Machine-learning estimates for possibly hypothetical materials (not simulated directly):

Q: What does ML-r2SCAN with HSE06 band edges give for Cl on O's site in Bi2GeO5 (Cmc21) (in the growth that favours it most) (remark: further charges may be stable)?
A: The energy of formation for net charge +1 with the electron chemical potential at the VBM is -0.22 eV.